Output of a DFT surrogate for possibly hypothetical materials

With ML-r2SCAN, we obtain for a crystalline Ru3Mo gate on a-HfO2 (remark: a learned potential made the glass; this method failed a lab check) an effective work function of 4.35 eV.